Estimates, from a fitted model

# ML-estimated maximum zone-centre phonon frequency [cm^-1]; ML-estimated linear thermal expansion coefficient [10⁻⁶/K]; ML-estimated atomic volume [Å³]; ML-estimated thermal conductivity [W/(cm K)]; ML-estimated Debye temperature [K]
Se<sub>4</sub>O<sub>3</sub> = 640, 29.6, 20.7, 0.021, 174
DyZrTaO<sub>6</sub> = 850, 7.0, 12.43, 0.026, 460
Co<sub>0.1</sub>Cu<sub>0.9</sub>Fe<sub>2</sub>O<sub>4</sub> = 680, 9.0, 10.50, 0.063, 493
DyInO<sub>3</sub> = 620, 7.9, 13.99, 0.09, 406
KCoC<sub>2</sub> = 1700, 19.2, 19.01, 0.08, 295
K<sub>2</sub>PdGe<sub>2</sub> = 370, 28.7, 28.7, 0.013, 203
Rb<sub>4</sub>Co<sub>2</sub>O<sub>5</sub> = 690, 23.6, 20.1, 0.018, 225
VIrO<sub>2</sub> = 670, 7.0, 10.82, 0.32, 389
K<sub>4</sub>Zn<sub>0.4</sub>Mg<sub>0.6</sub>P<sub>2</sub> = 400, 30.1, 33.4, 0.011, 231
K<sub>6</sub>Eu<sub>2</sub>Ge<sub>5</sub> = 240, 32.3, 33.6, 0.0080, 172
Sr₂CdMoO₆ [P2₁/c] = 800, 10.7, 13.54, 0.021, 384
BaZrTi<sub>2</sub>O<sub>7</sub> = 870, 8.6, 12.91, 0.015, 480
Ca<sub>3.4</sub>Tb<sub>0.6</sub>Bi<sub>3</sub> = 200, 16.3, 31.6, 0.010, 187
RbAu<sub>0.99</sub>Cu<sub>0.01</sub>C<sub>2</sub>N<sub>2</sub> = 2300, 26.0, 23.9, 0.015, 148
PrSI = 280, 18.0, 31.6, 0.009, 186
Cs0.12K0.88F = 220, 33.2, 20.2, 0.025, 296
EuV2BrO9 = 980, 12.5, 14.45, 0.018, 314
Ba<sub>2</sub>ScFeO<sub>5</sub> = 720, 10.0, 15.45, 0.031, 401
GdCdPO = 430, 10.8, 18.55, 0.031, 309
Mg<sub>2</sub>As<sub>0.29</sub>P<sub>1.71</sub>O<sub>7</sub> = 1200, 7.8, 11.06, 0.036, 664
Y<sub>5</sub>(SnSe)<sub>2</sub> = 220, 12.8, 25.6, 0.052, 262
Cs<sub>2</sub>SnI<sub>4</sub>O<sub>13</sub> = 810, 30.0, 18.14, 0.0078, 200
Sr5BaO6 = 350, 14.0, 17.68, 0.029, 388
PrTe₂S = 250, 15.0, 27.6, 0.24, 191
K<sub>2</sub>NaIn<sub>0.98</sub>Sn<sub>0.02</sub>F<sub>6</sub> = 530, 26.3, 15.57, 0.024, 337
NaAg<sub>3</sub>(IrO<sub>3</sub>)<sub>2</sub> = 670, 9.4, 13.10, 0.025, 245
B<sub>8</sub>Cd<sub>12</sub>Ge<sub>13.6</sub>O<sub>58</sub>Si<sub>3.4</sub> = 1200, 7.3, 11.20, 0.022, 448
Mn<sub>3</sub>SiN<sub>2</sub> = 640, 12.6, 10.51, 0.11, 550
TlVS2 = 380, 15.4, 20.6, 0.013, 217
NiH2S2 = 2400, 18.3, 13.14, 0.050, 311
AuBiSe = 180, 16.0, 25.4, 0.015, 134
CrCoTe<sub>4</sub> = 250, 13.4, 23.7, 0.039, 217